Estimated by a model fitted to DFT

alpha-quartz SiO2 [P3221], As on Si's site next to interstitial Li by ML-HSE06 => binding energy (positive if they attract) (As_Si(+1) + Li_i(+1) → As_Si–Li_i(+2)) -1.31 eV
wurtzite AlN, complex of a tin substitutional on aluminum and a silicon substitutional on aluminum by ML-HSE06 => binding energy (positive if they attract) (Si_Al(-1) + Sn_Al(-1) → Si_Al–Sn_Al(-2)) 1.04 eV
alpha-Al2O3 [R-3c], interstitial C next to interstitial K by ML-HSE06 => binding energy (positive if they attract) (Fermi level at the valence band's top) -1.16 eV
4H-SiC [P6₃mc], complex of a carbon interstitial and a tellurium substitutional on silicon by ML-estimated HSE06 => binding energy (positive if they attract) (between neutral defects) 2.46 eV
cubic CdTe, complex of an interstitial nitrogen atom and an yttrium substitutional on cadmium by ML-estimated HSE06 => binding energy (positive if they attract) (Y_Cd(+1) + N_i(-1) → Y_Cd–N_i(0)) 0.72 eV
β-Si₃N₄, complex of a tantalum substitutional on silicon and a magnesium substitutional on silicon by estimated HSE06 => binding energy (positive if they attract) (Fermi level at the conduction band's bottom) -1.23 eV
diamond cubic Si, complex of scandium on a lattice site and carbon on a lattice site by ML-estimated HSE06 => binding energy (positive if they attract) (C_Si(0) + Sc_Si(0) → C_Si–Sc_Si(0)) 0.91 eV
monoclinic Ga₂O₃, complex of a zirconium substitutional on gallium and a fluorine substitutional on oxygen by estimated HSE06 => binding energy (positive if they attract) (F_O(+1) + Zr_Ga(+1) → F_O–Zr_Ga(+2)) -0.62 eV
hexagonal GaN, complex of a silicon substitutional on nitrogen and a beryllium substitutional on gallium by ML-predicted HSE06 => binding energy (positive if they attract) (Fermi level at the conduction band's bottom) -0.28 eV
monoclinic ZrO₂ [P2₁/c], complex of a germanium substitutional on zirconium and a silver substitutional on zirconium by surrogate HSE06 => binding energy (positive if they attract) (Ag_Zr(0) + Ge_Zr(0) → Ag_Zr–Ge_Zr(0)) 0.67 eV
zincblende GaAs, complex of an interstitial carbon atom and a gallium-on-arsenic antisite defect by ML-estimated HSE06 => binding energy (positive if they attract) (Ga_As(-2) + C_i(0) → Ga_As–C_i(-2)) 0.9 eV
diamond (C), complex of a vacancy and boron on a lattice site by estimated HSE06 => binding energy (positive if they attract) (B_C(-1) + v_C(-1) → B_C–v_C(-2)) 1.28 eV
rhombohedral perovskite LaAlO₃, complex of a tin substitutional on lanthanum and a niobium substitutional on aluminum by ML-HSE06 => binding energy (positive if they attract) (between neutral defects) 1.41 eV
cubic BN [F4̄3m], complex of a silicon substitutional on boron and an antimony substitutional on boron by ML-predicted HSE06 => binding energy (positive if they attract) (Sb_B(+2) + Si_B(+1) → Sb_B–Si_B(+3)) -1.56 eV
2H-WS2 [P63/mmc], Mo on W's site next to Nb on W's site by surrogate HSE06 => binding energy (positive if they attract) (Mo_W(0) + Nb_W(-1) → Mo_W–Nb_W(-1)) -0.17 eV
monoclinic HfO₂, complex of a hafnium vacancy defect and an indium substitutional on hafnium by ML-estimated HSE06 => binding energy (positive if they attract) (Fermi level at the host's own trapped hole's level) 0.46 eV
monoclinic InGaZnO₄ [P2/m], complex of a titanium substitutional on gallium and a nitrogen substitutional on oxygen, ordered alloy phase by surrogate HSE06 => binding energy (positive if they attract) (Fermi level at the valence band's top) -1.74 eV
zircon-type ZrSiO₄, complex of an oxygen vacancy defect and a scandium substitutional on zirconium by ML-estimated HSE06 => binding energy (positive if they attract) (Sc_Zr(-1) + v_O(0) → Sc_Zr–v_O(-1)) 0.1 eV
2H-WSe₂, complex of a phosphorus substitutional on selenium and a cadmium substitutional on tungsten by ML-predicted HSE06 => binding energy (positive if they attract) (Cd_W(-1) + P_Se(-1) → Cd_W–P_Se(-2)) -0.18 eV
alpha-quartz GeO₂ [P3₁21], complex of a scandium substitutional on germanium and an indium substitutional on germanium by estimated HSE06 => binding energy (positive if they attract) (In_Ge(-1) + Sc_Ge(0) → In_Ge–Sc_Ge(-1)) 0.52 eV
HfSiO4 [I41/amd], Al on Si's site next to Re on Si's site by ML-estimated HSE06 => binding energy (positive if they attract) (Al_Si(-1) + Re_Si(0) → Al_Si–Re_Si(-1)) 0.02 eV
sphalerite ZnSe, complex of an interstitial carbon atom and a lutetium substitutional on zinc by ML-estimated HSE06 => binding energy (positive if they attract) (Lu_Zn(+1) + C_i(+2) → Lu_Zn–C_i(+3)) -0.59 eV
orthorhombic Si₂N₂O [Cmc2₁], complex of an interstitial sodium atom and an arsenic substitutional on oxygen by ML-predicted HSE06 => binding energy (positive if they attract) (As_O(+1) + Na_i(+1) → As_O–Na_i(+2)) -0.42 eV
cubic In₂O₃, complex of a scandium substitutional on indium and a gallium substitutional on indium by ML-HSE06 => binding energy (positive if they attract) (between neutral defects) -0.01 eV